Estimates for ideal, clean interfaces

{"formula": "tetragonal TaP(103) on top of rhombohedral BaGeF₆(011̄2)", "xc": "surrogate r2SCAN+rVV10", "remark": "this method failed a lab check: work of separation", "work of separation [J/m^2]": 0.85}